Approximate values from a learned model for possibly hypothetical materials.

* monoclinic Y2AuSn in P21/m, No. 11: ML-DFT (r2SCAN) ρ0 × λ 24.5 ×10⁻¹⁶ Ω m²
* Hf3Mn2Zn11 in Pmma: ML-DFT (r2SCAN) ρ0 × λ 25.4 ×10⁻¹⁶ Ω m²
* rhombohedral Ca2Fe17C3 in R-3m, No. 166: ML-DFT (r2SCAN) ρ0 × λ 26.6 ×10⁻¹⁶ Ω m²
* tetragonal ScNi9Zn2 in P4/mmm, No. 123: ML-DFT (r2SCAN) ρ0 × λ 13.0 ×10⁻¹⁶ Ω m²
* orthorhombic SrPd3Al2 in Cmcm, No. 63: ML-DFT (r2SCAN) ρ0 × λ 21.5 ×10⁻¹⁶ Ω m²
* orthorhombic Ca2Ir2Al in Immm, No. 71: ML-DFT (r2SCAN) ρ0 × λ 18.7 ×10⁻¹⁶ Ω m²
* NdLa12 in I4/mmm: ML-DFT (r2SCAN) ρ0 × λ 18.9 ×10⁻¹⁶ Ω m²
* Sc5Se8 in P-3m1: ML-DFT (r2SCAN) ρ0 × λ 43.0 ×10⁻¹⁶ Ω m²
* Nb8Ni3Ge12Mo15 in Pmmm: ML-DFT (r2SCAN) ρ0 × λ 21.7 ×10⁻¹⁶ Ω m²
* hexagonal Nb2Mn3Ni in P63/mmc, No. 194: ML-DFT (r2SCAN) ρ0 × λ 23.2 ×10⁻¹⁶ Ω m²
* tetragonal Hf3Pt5 in P4/mmm, No. 123: ML-DFT (r2SCAN) ρ0 × λ 15.3 ×10⁻¹⁶ Ω m²
* hexagonal Pd2Au7 in P-62m, No. 189: ML-DFT (r2SCAN) ρ0 × λ 11.3 ×10⁻¹⁶ Ω m²
* monoclinic Ti15Se8 in C2/m, No. 12: ML-DFT (r2SCAN) ρ0 × λ 37.3 ×10⁻¹⁶ Ω m²
* tetragonal Zr2Pt4AlSn3 in P-4m2, No. 115: ML-DFT (r2SCAN) ρ0 × λ 23.0 ×10⁻¹⁶ Ω m²
* La5In5IrPd in Cmme: ML-DFT (r2SCAN) ρ0 × λ 29.1 ×10⁻¹⁶ Ω m²
* tetragonal MgPd2Zr2 in P4/nmm, No. 129: ML-DFT (r2SCAN) ρ0 × λ 16.4 ×10⁻¹⁶ Ω m²
* tetragonal La28Th4P7N in I4/mmm, No. 139: ML-r2SCAN+rVV10 ρ0 × λ 26.1 ×10⁻¹⁶ Ω m²
* ThFe2Ge3N6 in Cmm2: ML-DFT (r2SCAN) ρ0 × λ 128 ×10⁻¹⁶ Ω m²
* tetragonal Zr3Au5 in P4/mmm, No. 123: ML-DFT (r2SCAN) ρ0 × λ 23.1 ×10⁻¹⁶ Ω m²
* hexagonal ScTi3Si2 in P6/mmm, No. 191: ML-DFT (r2SCAN) ρ0 × λ 17.0 ×10⁻¹⁶ Ω m²
* rhombohedral BeMn4Se8 in R-3m, No. 166: ML-DFT (r2SCAN) ρ0 × λ 38.4 ×10⁻¹⁶ Ω m²
* Sc3Zn3Ga2 in Cmcm: ML-DFT (r2SCAN) ρ0 × λ 21.1 ×10⁻¹⁶ Ω m²
* rhombohedral Fe2Pd3Pt3 in R-3m, No. 166: ML-DFT (r2SCAN) ρ0 × λ 9.9 ×10⁻¹⁶ Ω m²
* orthorhombic NiIn6Ge2 in Amm2, No. 38: ML-r2SCAN+rVV10 ρ0 × λ 14.4 ×10⁻¹⁶ Ω m²
* triclinic NaYbP2Ag6 in P-1, No. 2: ML-r2SCAN+rVV10 ρ0 × λ 35.7 ×10⁻¹⁶ Ω m²
* monoclinic Pr3RuI3 in P21/m, No. 11: ML-r2SCAN+rVV10 ρ0 × λ 225 ×10⁻¹⁶ Ω m²
* Sr5In3Ga12Co3Si6Ni8 in R-3m: ML-DFT (r2SCAN) ρ0 × λ 24.8 ×10⁻¹⁶ Ω m²
* hexagonal RhCuSe2 in P63/mmc, No. 194: ML-DFT (r2SCAN) ρ0 × λ 72 ×10⁻¹⁶ Ω m²
* tetragonal CaCu2Au2 in I4/mmm, No. 139: ML-DFT (r2SCAN) ρ0 × λ 13.2 ×10⁻¹⁶ Ω m²
* La2ScZrBi4 in P2/m: ML-r2SCAN+rVV10 ρ0 × λ 31.7 ×10⁻¹⁶ Ω m²
* NiPdCu6 in P4/mmm: ML-DFT (r2SCAN) ρ0 × λ 9.0 ×10⁻¹⁶ Ω m²
* rhombohedral La8Pu3Se4F in R-3m, No. 166: ML-r2SCAN+rVV10 ρ0 × λ 49.1 ×10⁻¹⁶ Ω m²